# Surrogate-model predictions for real and hypothetical materials (not first-principles results)

[ML-r2SCAN meta-GGA] Ca3Cu3Zn (space group Cmcm): bulk resistivity at room temperature = 22.1 micro-ohm cm
[ML-r2SCAN with HSE06 band edges] La2ZrN2Te2 (space group I4/mmm), Mg on La's site, in the growth that favours it most (remark: further charges may be stable): midgap formation energy = 1.45 eV
[ML-r2SCAN meta-GGA] HfNi2Ga/ZnS (110) contact: interface energy = 0.30 J m-2
[ML-r2SCAN meta-GGA] VCrB4 (space group Immm): formation energy per atom = -0.58 eV/atom
[ML-HSE06 hybrid DFT] Ge0.05As0.24Te0.39Se0.32 glass (remark: a learned potential made the glass): estimated band gap E_g excluding band-tail states = 1.64 eV
[ML-r2SCAN+rVV10] AgC2S2O6F6 bilayer (remark: this method failed a lab check): separation energy per unit area = 0.157 J m-2
[ML-r2SCAN+rVV10] Th3TeO8 (space group Cm): formation energy per atom = -3.34 eV/atom
[an ML model of the study of adsorption in HSE06+D4 (starting from r2SCAN's structures)] Co3SmAl4 (space group P4/mmm), (110) slab: CO adsorption energy (HSE06+D4) = -2.61 eV
[ML-r2SCAN+rVV10] GdSbO4 (space group P2/c): formation energy per atom = -2.63 eV/atom
[ML-r2SCAN+rVV10] RuO2 (100) [P42/mnm]/NbIr3 (111) [Pm-3m] (remark: this method failed a lab check): work of separation per unit area = 3.51 J m-2
[ML-r2SCAN with HSE06 band edges] HgAs2O6 (space group P-31m), F on O's site, in the growth that favours it most (remark: further charges may be stable): midgap formation energy = -0.23 eV
[ML-r2SCAN meta-GGA] SrAc2MoO6 (space group R3c), at 300 K: κ_L (isotopically pure) = 2.32 W m⁻¹ K⁻¹
[ML-r2SCAN meta-GGA] Y3MgPd12 (space group P4/mmm): formation energy per atom = -0.76 eV/atom
[ML-r2SCAN+U+rVV10] TlI3 (space group R-3) (remark: without LO-TO splitting): maximum zone-center phonon frequency (no LO-TO splitting) = 139 cm-1
[ML-r2SCAN+rVV10] Pm-3n Nb3Ge(100) on F-43m ZnSe(110) (remark: this method failed a lab check): work of separation per unit area = 1.93 J m-2
[ML-r2SCAN meta-GGA] ZnBe8Cd7Sn16P32 (space group P-4), (101) surface: surface energy per unit area = 0.86 J m-2
[ML-r2SCAN meta-GGA] DyMo2Si2C (space group P4/mmm): bulk resistivity at room temperature = 44.6 micro-ohm cm
[ML-r2SCAN meta-GGA] Sb0.1Te0.12S0.78 glass (remark: a learned potential made the glass): ε(0) = 10.5
[ML-r2SCAN meta-GGA] Cu2ZnCaSe4 (space group P-42m) (remark: without LO-TO splitting): maximum zone-center phonon frequency (no LO-TO splitting) = 257 cm-1
[ML-r2SCAN meta-GGA] ZnFe2S4 (space group Fd-3m): shear modulus G = 40.1 GPa
[ML-r2SCAN meta-GGA] silicon aluminum oxynitride glass (Al/(Si+Al) = 0.19, N/(N+O) = 0.1) (remark: a learned potential made the glass): energy of formation = -2.71 eV/atom
[ML-r2SCAN+rVV10] Mg5Pt2B3In3Pb2 (space group Cm), neutral missing boron atom, B-rich limit: E_form = 1.36 eV
[ML-r2SCAN meta-GGA] Y2HfPt9 (space group P4/mmm), (111) surface: surface energy per unit area = 2.00 J m-2
[ML-r2SCAN meta-GGA] Li4Ag9Te2 (space group P-3): bulk modulus B_0 = 54 GPa